1L MoSSe (Se side down) supported on HfN(100) by ML-r2SCAN+rVV10 with HSE06 band edges (remark: this method failed a lab check) → φBn 0.4 eV
monolayer SnSe on PdBi2 by ML-r2SCAN+rVV10 with HSE06 band edges (remark: this method failed a lab check) → φBn 0.6 eV
1L phosphorene supported on Pt3Sn(111) by ML-r2SCAN+rVV10 with HSE06 band edges (remark: this method failed a lab check) → φBn 0.4 eV
1L BiOI supported on Tl(10-10) by ML-r2SCAN+rVV10 with HSE06 band edges (remark: this method failed a lab check) → φBn -0.5 eV
1L TiS3 supported on Zn(10-10) by ML-r2SCAN+rVV10 with HSE06 band edges (remark: this method failed a lab check) → φBn 0.2 eV
1L BiOBr supported on ZrTe2 by ML-r2SCAN+rVV10 with HSE06 band edges (remark: this method failed a lab check) → φBn 0.1 eV
1L Bi2Te3 supported on Pt3Sn(111) by ML-r2SCAN+rVV10 with HSE06 band edges (remark: this method failed a lab check) → φBn -0.5 eV
1L PtS2 supported on Mo(110) by ML-r2SCAN+rVV10 with HSE06 band edges (remark: this method failed a lab check) → φBn 1.3 eV
1L PtTe2 supported on Rh(111) by ML-r2SCAN+rVV10 with HSE06 band edges (remark: this method failed a lab check) → φBn 1.1 eV
1L PtTe2 supported on TiS2 by ML-r2SCAN+rVV10 with HSE06 band edges (remark: this method failed a lab check) → φBn 1.0 eV
1L WS2 supported on NbC(100) by ML-r2SCAN+rVV10 with HSE06 band edges (remark: this method failed a lab check) → φBn 0.2 eV
monolayer phosphorene on Zn(0001) by ML-r2SCAN+rVV10 with HSE06 band edges (remark: this method failed a lab check) → φBn 0.3 eV